Estimates, from a fitted model

compound | ML-estimated modulus of rigidity [GPa]
Al7Se10 is 21.4
RbFe2S2O10H3 is 24.2
Hf4GaN3 is 121
K6GaF9 is 15.7
tetragonal Lu2NbTaO8 (P4_2/mnm, tetragonal) is 74
Sn2C2Se is 25.2
HfO is 132
Ga0.878In0.122As0.13Sb0.87 is 31.8
Sc(FeB)2 is 104
PtGa13 is 36.0
KAl9Ru2 is 48.2
Eu0.7Sr0.3 is 7.6
CrPSe4 is 17.6
Li10In6Sn3 is 18.6
BaSc2Si2 is 38.0
CaSc2Se2S2 is 33.2